Surrogate-model predictions

| Compound | Functional | Remark | Result |
|---|---|---|---|
| TiC(110) covered by Mg(0001) | ML-estimated r²SCAN+rVV10 | this method has passed no lab check, and failed one on pairs that react | interface separation energy 2.9 J/m² |
| pyrite-type RuSe2(100)/tetragonal SnO(001) junction | ML-estimated r²SCAN+rVV10 | - | work of separation per unit area 0.55 J/m² |
| tetragonal TiAl3(001)/hexagonal LaCu2(10-11) junction | ML-estimated r²SCAN+rVV10 | - | work of separation per unit area 2.73 J/m² |
| chalcopyrite AgGaTe2(110)/rhombohedral RbHoSe2(10-14) junction | ML-estimated r²SCAN+rVV10 | - | work of separation per unit area 0.42 J/m² |
| B20 PdGa(100)/tetragonal Ta5Si3(211) junction | ML-estimated r²SCAN+rVV10 | - | work of separation per unit area 3.18 J/m² |
| Al(001) on Si-ended Ti3SiC2(0001) (312 MAX structure) | ML-estimated r²SCAN+rVV10 | this method has passed no lab check, and failed one on pairs that react | interface separation energy 2.26 J/m² |
| oP10-CrB4(101)/cubic ScPt(111) junction | ML-estimated r²SCAN+rVV10 | - | work of separation per unit area 2.83 J/m² |
| P4/mmm NbRu(101) on P42/mnm MgTa2O6(100) | ML-estimated r²SCAN+rVV10 | this method failed a lab check: work of separation | work of separation per unit area 2.56 J/m² |
| rhombohedral Y2C(0001)/anti-Ruddlesden-Popper Ca4P2O(110) junction | ML-estimated r²SCAN+rVV10 | this method failed a lab check: work of separation | work of separation per unit area 0.64 J/m² |
| hexagonal Cd(0001)/MAX-phase Zr2InN(0001) junction | ML-estimated r²SCAN+rVV10 | - | work of separation per unit area 2.44 J/m² |
| Re-terminated ReB2(0001) covered by Ce(111) | ML-estimated r²SCAN+rVV10 | this method has passed no lab check, and failed one on pairs that react | interface separation energy 3.95 J/m² |
| R-3m MoB2(10-14) on P-3m1 CaMg2As2(0001) | ML-estimated r²SCAN+rVV10 | this method failed a lab check: work of separation | work of separation per unit area 1.53 J/m² |
| Fm-3m Al(100) on F-43m ScPdSb(100) | ML-estimated r²SCAN+rVV10 | this method failed a lab check: work of separation | work of separation per unit area 2.03 J/m² |
| rhombohedral PtTe(0001)/hexagonal AlN(0001)B junction | ML-estimated r²SCAN+rVV10 | this method failed a lab check: work of separation | work of separation per unit area 0.8 J/m² |
| hexagonal Zr5Si3(0001)/bcc Nb(110) junction | ML-estimated r²SCAN+rVV10 | - | work of separation per unit area 3.99 J/m² |
| tetragonal CuAl2(110)/SiO2(110) [I-42d] junction | ML-estimated r²SCAN+rVV10 | this method failed a lab check: work of separation | work of separation per unit area 1.76 J/m² |